Surrogate-model predictions

- 4H-SiC (P63mc), O on C's site next to Pd on Si's site: estimated HSE06 binding energy (positive if they attract) (O_C(+1) + Pd_Si(-1) → O_C–Pd_Si(0)) 3.1 eV
- rock-salt MgO, single Li interstitial next to Sc at a site normally held by Mg: estimated HSE06 binding energy (positive if they attract) (between neutral defects) 0.55 eV
- rutile GeO2, Cr_int in the +3 charge state: ML-r2SCAN long-range migration barrier 1.73 eV
- wurtzite GaN, O_N-Re_Ga complex: ML-predicted HSE06 (remark: shallow levels aren't counted) CBM-referenced depth of ε(+2/+1) 1.43 eV
- wurtzite AlN, Ba_Al-Y_Al complex: estimated HSE06 binding energy (positive if they attract) (between neutral defects) 0.15 eV
- GaSb, defect pair of vanadium at an interstitial site and a F dopant on a Sb site: ML-estimated HSE06 hybrid DFT (remark: shallow levels aren't counted) (+/-) defect level above the top of the valence band 0.38 eV
- monoclinic HfO2, Cr_i interstitial paired with a Cu_i interstitial: ML-predicted HSE06 pair binding energy at total charge +4 -0.45 eV
- Hf0.5Zr0.5O2 in hafnia's polar orthorhombic form, with Hf and Zr in alternate (001) planes, Be-on-Zr substitution and one Zn atom in place of a host Hf atom on neighbouring sites: ML-HSE06 (remark: shallow levels aren't counted) ε(0/-1) referenced to the valence band edge 1.34 eV
- 2H-WS2 (P63/mmc), Cd replacing a W atom paired with O substituting for S: estimated HSE06 binding energy for Cd_W(0) + O_S(0) → Cd_W–O_S(0) 0.6 eV
- diamond cubic Si (Fd-3m), Ga_Si substitutional defect directly beside the K interstitial: estimated HSE06 binding energy (positive if they attract) (Fermi level at the conduction band's bottom) 0.6 eV
- SnO2 (P42/mnm), Fe interstitial carrying total charge +2, rutile: ML-HSE06 activation energy for migration 0.65 eV
- CaF2 (Fm-3m), extra N atom between lattice sites in the first coordination shell of a single Hf atom replacing Ca: ML-estimated HSE06 binding energy at E_F = the conduction band's bottom 0.34 eV
- ZnS, interstitial Co atom in charge state +1, zinc-blende: ML-r2SCAN migration energy 0.61 eV
- bulk 2H-WSe2, first-neighbour pair formed by one In atom in place of a host W atom and substitutional O on the Se site: ML-HSE06 (remark: shallow levels aren't counted) -1/-2 thermodynamic level (from VBM) 0.61 eV
- ZnO, In_int in the +1 charge state, wurtzite: estimated HSE06 rate-limiting migration barrier 0.68 eV
- cubic BAs, first-neighbour pair formed by Ca substituting for B and C substituting for As: ML-HSE06 binding energy at E_F = the conduction band's bottom 0.28 eV
- Al2O3 (R-3c), migration of interstitial rhenium, corundum, charge +3: surrogate r2SCAN migration enthalpy 3.94 eV
- hafnon, HfSiO4, V_O defect and substitutional Ga on the Si site side by side: ML-HSE06 (remark: shallow levels aren't counted) transition level above valence band (+1/-1) 3.65 eV
- BN (F-43m), vacancy-mediated germanium diffusion, zinc-blende, on B's site, paired with a vacancy of B, charge -2: estimated r2SCAN migration barrier 3.59 eV
- BeO (P63mc), interstitially diffusing As in the +1 charge state, wurtzite: surrogate HSE06 long-range migration barrier 1.19 eV
- bixbyite In2O3, Sn at an In site paired with Sr in place of one In atom: ML-predicted HSE06 binding energy when E_F lies at the host's own trapped hole's level -0.03 eV
- rutile TiO2, Br replacing an O atom paired with a Cl interstitial: ML-predicted HSE06 (remark: shallow levels aren't counted) +2/+1 transition level relative to the CBM (downward) 1.31 eV
- rhombohedral LaAlO3, O_Al-Co_i pair: surrogate HSE06 binding energy (positive if they attract) (O_Al(+2) + Co_i(+3) → O_Al–Co_i(+5)) -0.36 eV
- ZB InP, nearest-neighbor pair of a Li_i interstitial and an arsenic atom occupying an indium site: ML-HSE06 binding energy of the +2 complex -0.22 eV
- beta-Ga2O3 (C2/m), C on Ga's site next to a vacancy of Ga: ML-predicted HSE06 (remark: shallow levels aren't counted) transition level above valence band (+2/+1) 1.2 eV
- bulk 2H-MoS2, Ta_i^+3: estimated HSE06 migration barrier 1.49 eV
- In0.5Ga0.5As, with In and Ga in alternate (001) planes (the real alloy is mostly random), Nb_In substitution paired with an extra, interstitial F atom: estimated HSE06 binding energy for Nb_In(0) + F_i(-1) → Nb_In–F_i(-1) 0.33 eV
- α-quartz SiO2, C occupying one O site paired with an extra C atom between lattice sites at nearest-neighbour distance: ML-predicted HSE06 binding energy (positive if they attract) (C_O(0) + C_i(0) → C_O–C_i(0)) 4.28 eV
- Si2N2O, Be atom at an interstitial site carrying total charge 0, orthorhombic: ML-r2SCAN kinetic barrier to long-range diffusion 1.27 eV
- zinc-blende GaAs, Li substituting for Ga beside Be on the Ga site: estimated HSE06 binding energy (positive if they attract) (Be_Ga(-1) + Li_Ga(0) → Be_Ga–Li_Ga(-1)) 0.08 eV
- α-SnO (P4/nmm), Cu on Sn's site next to interstitial Sn: ML-predicted HSE06 fixed-charge binding energy for Cu_Sn(-1) + Sn_i(+2) → Cu_Sn–Sn_i(+1) 1.32 eV